| Crystal | Method | Remark | Result |
|---|---|---|---|
| Al0.75Ga0.25As/AlAs on InAs(110) | ML-HSE06 + SOC | this method failed a lab check | ΔE_v (Al0.75Ga0.25As relative to AlAs) 0.13 eV |
| GaN/Mg0.1875Zn0.8125O on In0.3125Al0.6875N(0001) | ML-HSE06 + SOC | this method failed a lab check | ΔE_v (GaN relative to Mg0.1875Zn0.8125O) 0.16 eV |
| junction between In0.9375Al0.0625As0.9375Sb0.0625 and MgSTe (Te content 43.75%) on a (001) GaSb substrate | ML-HSE06 + SOC | this method failed a lab check | ΔE_v (In0.9375Al0.0625As0.9375Sb0.0625 relative to MgS0.5625Te0.4375) 1.00 eV |
| junction between InGaP (In content 87.5%) and In0.5625Ga0.4375As0.625P0.375 on a (001) InP substrate | ML-HSE06 + SOC | this method failed a lab check | ΔE_v (In0.875Ga0.125P relative to In0.5625Ga0.4375As0.625P0.375) -0.30 eV |
| Al0.75Ga0.25Sb/In0.25Al0.75As0.25Sb0.75 on InP0.5625Sb0.4375(001) | ML-HSE06 + SOC | this method failed a lab check | ΔE_v (Al0.75Ga0.25Sb relative to In0.25Al0.75As0.25Sb0.75) 0.09 eV |
| Mg0.375Zn0.625O/CdO on In0.3125Al0.6875N(0001) | ML-HSE06 + SOC | this method failed a lab check | ΔE_v (Mg0.375Zn0.625O relative to CdO) -0.61 eV |
| junction between SiGe (Ge content 43.75%) and SiGe (Ge content 53.125%) on a (110) GaAs substrate | ML-HSE06 + SOC | this method failed a lab check | ΔE_v (Si0.5625Ge0.4375 relative to Si0.46875Ge0.53125) -0.04 eV |
| junction between Zn0.9375Cd0.0625S0.6875Te0.3125 and MgSTe (Te content 12.5%) on a (110) GaAs substrate | ML-HSE06 + SOC | this method failed a lab check | ΔE_v (Zn0.9375Cd0.0625S0.6875Te0.3125 relative to MgS0.875Te0.125) 0.95 eV |
| junction between Al0.0625Ga0.9375As0.3125P0.6875 and ZnSeTe (Te content 12.5%) on a (001) GaAs substrate | ML-HSE06 + SOC | this method failed a lab check | ΔE_v (Al0.0625Ga0.9375As0.3125P0.6875 relative to ZnSe0.875Te0.125) 0.42 eV |
| junction between AlGaN (Al content 87.5%) and MgZnO (Mg content 18.75%) on a (0001) ZnO substrate | ML-HSE06 + SOC | this method failed a lab check | ΔE_v (Al0.875Ga0.125N relative to Mg0.1875Zn0.8125O) -0.24 eV |
| Al0.9375Ga0.0625As0.1875Sb0.8125/In0.375Al0.625Sb on InP(001) | ML-HSE06 + SOC | this method failed a lab check | ΔE_v (Al0.9375Ga0.0625As0.1875Sb0.8125 relative to In0.375Al0.625Sb) -0.41 eV |
| junction between InGaAs (In content 50%) and MgSeTe (Te content 18.75%) on a (001) InP substrate | ML-HSE06 + SOC | this method failed a lab check | ΔE_v (In0.5Ga0.5As relative to MgSe0.8125Te0.1875) 1.24 eV |
| junction between SiGe (Ge content 34.375%) and GeSn (Sn content 12.5%) on a (001) Si0.8125Ge0.1875 substrate | ML-HSE06 + SOC | this method failed a lab check | ΔE_v (Si0.65625Ge0.34375 relative to Ge0.875Sn0.125) -0.96 eV |
| junction between AlGaAs (Al content 93.75%) and AlGaSb (Al content 75%) on a (001) In0.9375Ga0.0625As substrate | ML-HSE06 + SOC | this method failed a lab check | ΔE_v (Al0.9375Ga0.0625As relative to Al0.75Ga0.25Sb) -0.60 eV |
| junction between Ge and In0.0625Al0.3125Ga0.625P on a (001) GaAs substrate | ML-HSE06 + SOC | this method failed a lab check | ΔE_v (Ge relative to In0.0625Al0.3125Ga0.625P) 1.08 eV |
| junction between MgSTe (Te content 6.25%) and Al0.25Ga0.75As0.375P0.625 on a (001) AlAs substrate | ML-HSE06 + SOC | this method failed a lab check | ΔE_v (MgS0.9375Te0.0625 relative to Al0.25Ga0.75As0.375P0.625) -1.55 eV |
| AlP0.8125Sb0.1875/AlP on InP(001) | ML-HSE06 + SOC | this method failed a lab check | ΔE_v (AlP0.8125Sb0.1875 relative to AlP) 0.36 eV |
| junction between InAs and Cd0.5Mg0.5Se0.625Te0.375 on a (001) InP substrate | ML-HSE06 + SOC | this method failed a lab check | ΔE_v (InAs relative to Cd0.5Mg0.5Se0.625Te0.375) 0.66 eV |
| junction between CdSSe (Se content 56.25%) and MgSeTe (Te content 6.25%) on a (001) GaAs substrate | ML-HSE06 + SOC | this method failed a lab check | ΔE_v (CdS0.4375Se0.5625 relative to MgSe0.9375Te0.0625) 0.30 eV |
| junction between Si and AlGaAs (Al content 31.25%) on a (001) AlAs substrate | ML-HSE06 + SOC | this method failed a lab check | ΔE_v (Si relative to Al0.3125Ga0.6875As) 0.08 eV |
| junction between In0.5625Al0.1875Ga0.25As and InAlAs (In content 31.25%) on a (001) GaAs substrate | ML-HSE06 + SOC | this method failed a lab check | ΔE_v (In0.5625Al0.1875Ga0.25As relative to In0.3125Al0.6875As) 0.32 eV |
| Al0.8125Ga0.1875N/In0.875Ga0.125N on GaN(0001) | ML-HSE06 + SOC | this method failed a lab check | ΔE_v (Al0.8125Ga0.1875N relative to In0.875Ga0.125N) -1.19 eV |
| junction between In0.3125Ga0.6875As0.0625Sb0.9375 and GaAsSb (Sb content 81.25%) on a (001) GaSb substrate | ML-HSE06 + SOC | this method failed a lab check | ΔE_v (In0.3125Ga0.6875As0.0625Sb0.9375 relative to GaAs0.1875Sb0.8125) 0.09 eV |
| junction between GaAsSb (Sb content 68.75%) and MgS on a (110) GaAs substrate | ML-HSE06 + SOC | this method failed a lab check | ΔE_v (GaAs0.3125Sb0.6875 relative to MgS) 2.54 eV |
| junction between CdZnO (Cd content 18.75%) and AlGaN (Al content 62.5%) on a (0001) ZnO substrate | ML-HSE06 + SOC | this method failed a lab check | ΔE_v (Cd0.1875Zn0.8125O relative to Al0.625Ga0.375N) 0.43 eV |
| junction between Hg0.125Cd0.875Se0.125Te0.875 and Hg0.1875Zn0.125Cd0.6875Se on a (110) MgSe0.1875Te0.8125 substrate | ML-HSE06 + SOC | this method failed a lab check | ΔE_v (Hg0.125Cd0.875Se0.125Te0.875 relative to Hg0.1875Zn0.125Cd0.6875Se) 0.54 eV |
| In0.75Ga0.25As/Al0.4375Ga0.5625Sb on GaSb(001) | ML-HSE06 + SOC | this method failed a lab check | ΔE_v (In0.75Ga0.25As relative to Al0.4375Ga0.5625Sb) -0.31 eV |
| junction between In0.25Al0.625Ga0.125As and InAlAs (In content 50%) on a (001) GaSb substrate | ML-HSE06 + SOC | this method failed a lab check | ΔE_v (In0.25Al0.625Ga0.125As relative to In0.5Al0.5As) 0.05 eV |
| junction between GaAs and GaAsSb (Sb content 6.25%) on a (001) GaP substrate | ML-HSE06 + SOC | this method failed a lab check | ΔE_v (GaAs relative to GaAs0.9375Sb0.0625) -0.14 eV |
| junction between Al0.8125Ga0.1875As0.25Sb0.75 and In0.25Ga0.75As0.75Sb0.25 on a (001) In0.5Al0.5As substrate | ML-HSE06 + SOC | this method failed a lab check | ΔE_v (Al0.8125Ga0.1875As0.25Sb0.75 relative to In0.25Ga0.75As0.75Sb0.25) 0.05 eV |
| In0.25Al0.75N/Al0.6875Ga0.3125N on GaN(10−10) | ML-HSE06 + SOC | this method failed a lab check | ΔE_v (In0.25Al0.75N relative to Al0.6875Ga0.3125N) 0.14 eV |
| junction between InAsP (P content 50%) and In0.625Al0.375P0.5Sb0.5 on a (001) InP substrate | ML-HSE06 + SOC | this method failed a lab check | ΔE_v (InAs0.5P0.5 relative to In0.625Al0.375P0.5Sb0.5) -0.38 eV |